Machine-learning estimates, not calculations

P4/mmm MnGa(001) on P-3m1 CaMg2As2(10-11) was studied in ML-predicted r²SCAN+rVV10 (remark: this method failed a lab check: work of separation), where its ideal work of separation equals 1.36 J m⁻².

Pm-3m RuAl (111) deposited on P6/mmm ThNi2 (10-10) was studied in ML-predicted r²SCAN+rVV10, where its ideal work of separation equals 5.45 J m⁻².

Fm-3m Pt (110) deposited on Fm-3m LaSe (100) was studied in ML-predicted r²SCAN+rVV10, where its ideal work of separation equals 3.15 J m⁻².

P-3m1 Co2AlSi2 (0001) deposited on P6/mmm SrPd5 (0001) was studied in ML-predicted r²SCAN+rVV10, where its ideal work of separation equals 4.23 J m⁻².

Within ML-predicted r²SCAN+rVV10, I4/mcm Ta5Si3 (211) deposited on Fm-3m Th (100) is found to have an ideal work of separation of 3.13 J m⁻².

Fd-3m Ti2C (110) deposited on P63/mmc NiAs (10-10) was studied in ML-predicted r²SCAN+rVV10, where its ideal work of separation equals 3.85 J m⁻².

Ta-terminated Ta2B (001) with a Ni (001) overlayer was studied in ML-predicted r²SCAN+rVV10 (remark: this method has passed no lab check, and failed one on pairs that react), where its ideal work of separation equals 5.44 J m⁻².

Within ML-predicted r²SCAN+rVV10, P6222 NbGe2 (0001) deposited on P63mc CdSe (0001)A (remark: this method failed a lab check: work of separation) is found to have an ideal work of separation of 1.12 J m⁻².

P63/mmc MoTe2 (0001) deposited on Fm-3m Rb2O (111) was studied in ML-predicted r²SCAN+rVV10, where its ideal work of separation equals 0.35 J m⁻².

Within ML-predicted r²SCAN+rVV10, P63/mmc Ti (10-11) deposited on P63/mmc Os (10-11) is found to have an ideal work of separation of 6.64 J m⁻².

Within ML-predicted r²SCAN+rVV10, Im-3m Na (111) deposited on Pnma GdAlO3 (110) (remark: this method failed a lab check: work of separation) is found to have an ideal work of separation of 0.88 J m⁻².

P63/mmc AuSn(10-10) on P-62m TaN(11-20) was studied in ML-predicted r²SCAN+rVV10, where its ideal work of separation equals 1.12 J m⁻².

Fm-3m Pt (111) deposited on P63/mmc TiSe (10-10) was studied in ML-predicted r²SCAN+rVV10, where its ideal work of separation equals 3.42 J m⁻².

Fm-3m ScS (100) deposited on C2/m BiS2 (10-1) was studied in ML-predicted r²SCAN+rVV10 (remark: this method failed a lab check: work of separation), where its ideal work of separation equals 1.02 J m⁻².

Within ML-predicted r²SCAN+rVV10, P3121 AlAsO4 (10-12) deposited on F-43m BeS (100) is found to have an ideal work of separation of 2.01 J m⁻².

Pnma Ni2Si (101) deposited on P63/mmc Cr2AlC (0001) was studied in ML-predicted r²SCAN+rVV10, where its ideal work of separation equals 4.76 J m⁻².

Pnma PdGe (101) deposited on P4/nbm BaAl2Te4 (100) was studied in ML-predicted r²SCAN+rVV10 (remark: this method failed a lab check: work of separation), where its ideal work of separation equals 0.71 J m⁻².

P63/mmc SrAgP(0001) on I4/mmm Th2N2Te(101) was studied in ML-predicted r²SCAN+rVV10, where its ideal work of separation equals 1.39 J m⁻².

P63/mmc Dy (0001) deposited on 4H SiC (0001)A was studied in ML-predicted r²SCAN+rVV10 (remark: this method failed a lab check: work of separation), where its ideal work of separation equals 4.82 J m⁻².

R-3m HgIn (10-14) deposited on I4/mcm Cr5B3 (112) was studied in ML-predicted r²SCAN+rVV10, where its ideal work of separation equals 2.7 J m⁻².

Im-3m Li (110) deposited on P4/mmm FePt (001) was studied in ML-predicted r²SCAN+rVV10, where its ideal work of separation equals 3.21 J m⁻².

F-43m BP (110) deposited on Pmn21 Ag3PS4 (100) was studied in ML-predicted r²SCAN+rVV10, where its ideal work of separation equals 0.66 J m⁻².

C2/m CoGe (001) deposited on P-31m BaSb2O6 (11-20) was studied in ML-predicted r²SCAN+rVV10 (remark: this method failed a lab check: work of separation), where its ideal work of separation equals 1.73 J m⁻².

Within ML-predicted r²SCAN+rVV10, P63/mmc Sr (10-11) deposited on P21/c La2Si2O7 (001) (remark: this method failed a lab check: work of separation) is found to have an ideal work of separation of 1.12 J m⁻².